Machine-learning estimates, not calculations

surrogate HSE06 gives a Be_Si substitution next to a N_O substitution in α-quartz SiO2 [P3221] (remark: shallow levels aren't counted) a (-2/-3) level measured from the valence band maximum of 6 eV.

surrogate HSE06 gives the 1NN complex of the Na-on-Al substitution with an extra C atom between lattice sites in α-Al2O3 (remark: shallow levels aren't counted) a transition level for 0/-1 relative to the VBM of 3.51 eV.

ML-HSE06 gives the nearest-neighbour pair of substitutional Ta on the Hf site and substitutional Cd on the Hf site in HfZrO4 [Pc] (an ordered alloy) (remark: shallow levels aren't counted) a -3/-5 level, VBM-referenced of 5.38 eV.

ML-predicted HSE06 predicts that the nearest-neighbour configuration of Nb occupying one Ga site and the S-on-O substitution in monoclinic Ga2O3 has a binding energy (positive if they attract) (Nb_Ga(+2) + S_O(+2) → Nb_Ga–S_O(+4)) of -1.13 eV.

ML-r2SCAN predicts that Cr_i [+3] in 4H-SiC has a hopping barrier for long-range diffusion of 3.07 eV.

estimated HSE06 predicts that the Ga_N-Ni_i pair in wurtzite AlN has a fixed-charge binding energy for Ga_N(+1) + Ni_i(+1) → Ga_N–Ni_i(+2) of 0.79 eV.

ML-predicted HSE06 predicts that the +5 state of As_i in hafnon, HfSiO4 has a long-range migration barrier of 1.64 eV.

ML-HSE06 predicts that Ga at a site normally held by Zn next to Re substituting for In in InGaZnO4 [P2/m] (an ordered alloy) has an energy lowering upon pairing, Ga_Zn(+1) + Re_In(0) → Ga_Zn–Re_In(+1) of 0.05 eV.

surrogate HSE06 predicts that an extra, interstitial Fe atom beside a Ta atom occupying a B site in BN [F-43m] (remark: shallow levels aren't counted) has a position of the +4/+3 level above the VBM of 0.47 eV.

ML-HSE06 predicts that interstitial Fe next to interstitial N in monoclinic HfO2 has a neutral-state association energy of 1.96 eV.

ML-estimated HSE06 gives the nearest-neighbour configuration of interstitial N and one Be atom in place of a host Ga atom in wurtzite GaN [P63mc] a fixed-charge binding energy (q = 0) of 1.59 eV.

estimated HSE06 predicts that the Ga_Ti-Ta_Ti complex in anatase TiO2 [I41/amd] has an energy lowering upon pairing, Ga_Ti(-1) + Ta_Ti(+1) → Ga_Ti–Ta_Ti(0) of 0.13 eV.